Machine-learning estimates, not calculations

Calculations on an orthorhombic RuB$_2$(001)/orthorhombic Te$_2$SO$_7$(110) stack with ML-predicted r2SCAN+rVV10 (remark: this method failed a lab check: work of separation) yield a work of separation (WoS) of 1.56 J/m².

Calculations on a cubic LaPd$_3$(100)/tetragonal Ti$_4$O$_5$(001) stack with ML-predicted r2SCAN+rVV10 yield a work of separation (WoS) of 2.48 J/m².

Calculations on a cubic YH$_2$(111)/cubic PrB$_6$(111) stack with ML-predicted r2SCAN+rVV10 yield a work of separation (WoS) of 1.6 J/m².

With ML-predicted r2SCAN+rVV10, we obtain for a trigonal SrGeTeO$_6$(11-20)/rhombohedral CdCN$_2$(01-12) stack a work of separation (WoS) of 0.98 J/m².

With ML-predicted r2SCAN+rVV10, we obtain for the TiAl-terminated antiperovskite-type Ti$_3$AlC(001)–Pt$_3$Sn(111) interface (remark: this method has passed no lab check, and failed one on pairs that react) an interfacial cleavage energy of 3.94 J/m².

Calculations on a hexagonal Be(10-10)/trigonal SrGeTeO$_6$(11-22) stack with ML-predicted r2SCAN+rVV10 (remark: this method failed a lab check: work of separation) yield a work of separation (WoS) of 2.31 J/m².

Calculations on Pm-3m PrCd(111) on P-3m1 Ta2C(0001) with ML-predicted r2SCAN+rVV10 yield a work of separation (WoS) of 2.96 J/m².

Calculations on Pm-3m ZrRh3(100) on Pm-3m Ti3InN(100) with ML-predicted r2SCAN+rVV10 yield a work of separation (WoS) of 4.54 J/m².

With ML-predicted r2SCAN+rVV10, we obtain for a tetragonal WSi$_2$(001)/cubic TaN(100) stack a work of separation (WoS) of 3.36 J/m².

With ML-predicted r2SCAN+rVV10, we obtain for the rutile-type IrO$_2$(110)–Zr(0001) interface (remark: this method has passed no lab check, and failed one on pairs that react) an interfacial cleavage energy of 6.06 J/m².

Calculations on a cubic TiC(100)/orthorhombic Cu$_3$Al(021) stack with ML-predicted r2SCAN+rVV10 yield a work of separation (WoS) of 1.93 J/m².

Calculations on the Fe(110)/BaNiO₃(10-10) interface with ML-predicted r2SCAN+rVV10 (remark: this method failed a lab check: work of separation) yield a work of separation (WoS) of 0.54 J/m².